ML estimates for possibly hypothetical materials

ML-HSE06 + SOC run on Hg0.25Cd0.75S0.8125Se0.1875/In0.0625Al0.9375As0.75P0.25 interface, (001) orientation, at the in-plane lattice constant of In0.1875Al0.8125As (remark: this method failed a lab check) finished: valence band discontinuity ΔEv (positive if higher in Hg0.25Cd0.75S0.8125Se0.1875) = -0.54 eV
ML-HSE06 + SOC run on InAs1−xPx (x = 0.8125)/InxGa1−xAs (x = 0.625) interface, (001) orientation, at the in-plane lattice constant of InP (remark: this method failed a lab check) finished: valence band discontinuity ΔEv (positive if higher in InAs0.1875P0.8125) = -0.35 eV
ML-HSE06 + SOC run on GaP/In0.1875Al0.4375Ga0.375Sb interface, (001) orientation, at the in-plane lattice constant of GaP0.5Sb0.5 (remark: this method failed a lab check) finished: valence band discontinuity ΔEv (positive if higher in GaP) = -0.98 eV
ML-HSE06 + SOC run on AlxGa1−xP (x = 0.8125)/AlxGa1−xP (x = 0.3125) interface, (110) orientation, at the in-plane lattice constant of GaP (remark: this method failed a lab check) finished: valence band discontinuity ΔEv (positive if higher in Al0.8125Ga0.1875P) = -0.29 eV
ML-HSE06 + SOC run on Ge1−xSnx (x = 0.125)/Si1−xGex (x = 0.15625) interface, (001) orientation, at the in-plane lattice constant of Si0.5Ge0.5 (remark: this method failed a lab check) finished: valence band discontinuity ΔEv (positive if higher in Ge0.875Sn0.125) = 0.97 eV
ML-HSE06 + SOC run on Al0.25Ga0.75N/In0.0625Al0.875Ga0.0625N on Al0.375Ga0.625N(10−10) (remark: this method failed a lab check) finished: valence band discontinuity ΔEv (positive if higher in Al0.25Ga0.75N) = 0.43 eV
ML-HSE06 + SOC run on Al0.75Ga0.25As0.6875Sb0.3125/Al0.8125Ga0.1875As0.25Sb0.75 interface, (001) orientation, at the in-plane lattice constant of In0.3Ga0.7As (remark: this method failed a lab check) finished: valence band discontinuity ΔEv (positive if higher in Al0.75Ga0.25As0.6875Sb0.3125) = -0.45 eV
ML-HSE06 + SOC run on AlxGa1−xP (x = 0.875)/Al0.5Ga0.5As0.0625P0.9375 interface, (001) orientation, at the in-plane lattice constant of Al0.5625Ga0.4375P (remark: this method failed a lab check) finished: valence band discontinuity ΔEv (positive if higher in Al0.875Ga0.125P) = -0.29 eV
ML-HSE06 + SOC run on In0.6875Al0.3125As0.25Sb0.75/Hg0.6875Cd0.3125Se on InP(001) (remark: this method failed a lab check) finished: valence band discontinuity ΔEv (positive if higher in In0.6875Al0.3125As0.25Sb0.75) = 0.88 eV
ML-HSE06 + SOC run on InxGa1−xP (x = 0.5)/Sn interface, (001) orientation, at the in-plane lattice constant of Si0.25Ge0.75 (remark: this method failed a lab check) finished: valence band discontinuity ΔEv (positive if higher in In0.5Ga0.5P) = -1.04 eV
ML-HSE06 + SOC run on In0.3125Ga0.6875As0.75Sb0.25/HgxCd1−xS (x = 0.25) interface, (001) orientation, at the in-plane lattice constant of InP (remark: this method failed a lab check) finished: valence band discontinuity ΔEv (positive if higher in In0.3125Ga0.6875As0.75Sb0.25) = 1.36 eV
ML-HSE06 + SOC run on Al0.4375Ga0.5625As0.9375Sb0.0625/Al0.4375Ga0.5625As0.4375P0.5625 on InP(001) (remark: this method failed a lab check) finished: valence band discontinuity ΔEv (positive if higher in Al0.4375Ga0.5625As0.9375Sb0.0625) = 0.17 eV